Estimated by a model fitted to DFT

Within surrogate r2SCAN+rVV10, PbTiO₃ (100) (P4mm) with a BaPd (010) (Cmcm) overlayer (remark: this method failed a lab check: work of separation) is found to have an interfacial work of separation of 1.05 J m-2.

CaWO₄ (001) (I4₁/a) with a ScB₂ (0001) (P6/mmm) overlayer was studied in surrogate r2SCAN+rVV10 (remark: this method failed a lab check: work of separation), where its interfacial work of separation equals 1.97 J m-2.

BaSnF₆ (112̄0) (R3̄) with a Li (110) (Im3̄m) overlayer was studied in surrogate r2SCAN+rVV10 (remark: this method failed a lab check: work of separation), where its interfacial work of separation equals 3.47 J m-2.

Within surrogate r2SCAN+rVV10, LaCuO₃ (101̄4) (R3̄c) with a ScGe (001) (Cmcm) overlayer is found to have an interfacial work of separation of 3.79 J m-2.

Within surrogate r2SCAN+rVV10, Pm-3m ScF3(100) on P4/nmm BaZrN2(001) is found to have an interfacial work of separation of 0.43 J m-2.

WB₂ (0001) (P6₃/mmc) with a LaZn (100) (Pm3̄m) overlayer was studied in surrogate r2SCAN+rVV10, where its interfacial work of separation equals 3.62 J m-2.

Within surrogate r2SCAN+rVV10, Ga₄GeO₈ (201̄) (C2/m) with a Ta₂C (101̄0) (P3̄m1) overlayer (remark: this method failed a lab check: work of separation) is found to have an interfacial work of separation of 1.93 J m-2.

Within surrogate r2SCAN+rVV10, GaSb (100) (F4̄3m) with a NbIr (110) (P4/mmm) overlayer (remark: this method failed a lab check: work of separation) is found to have an interfacial work of separation of 2.9 J m-2.

I4/mmm MoSi2(101) on Fm-3m Pt(111) was studied in surrogate r2SCAN+rVV10, where its interfacial work of separation equals 4.56 J m-2.

KAlF₄ (001) (P4/mbm) with a MgI₂ (0001) (P3̄m1) overlayer was studied in surrogate r2SCAN+rVV10, where its interfacial work of separation equals 0.11 J m-2.

Ni(001) on WO3(001) (monoclinic tungsten trioxide structure) was studied in surrogate r2SCAN+rVV10 (remark: this method failed a lab check: a work of adhesion's change between two substrates), where its interfacial work of separation equals 1.16 J m-2.

CuI (112̄0) (P6₃mc) with a CuGaSe₂ (101) (I4̄2d) overlayer was studied in surrogate r2SCAN+rVV10, where its interfacial work of separation equals 0.35 J m-2.

Within surrogate r2SCAN+rVV10, LaCu₂ (101̄1) (P6/mmm) with a Nb₂AlC (0001) (P6₃/mmc) overlayer is found to have an interfacial work of separation of 3.17 J m-2.

BaS (100) (Fm3̄m) with a Ti₂AlC (0001) (P6₃/mmc) overlayer was studied in surrogate r2SCAN+rVV10 (remark: this method failed a lab check: work of separation), where its interfacial work of separation equals 1.4 J m-2.

Within surrogate r2SCAN+rVV10, the pseudobrookite-structured Ta₃N₅ (110)/Au (111) interface (remark: this method failed its lab check) is found to have an interfacial work of separation of 0.97 J m-2.

Nb₃Si₂ (110) (P4/mbm) with a RuB₂ (110) (Pmmn) overlayer was studied in surrogate r2SCAN+rVV10, where its interfacial work of separation equals 4.41 J m-2.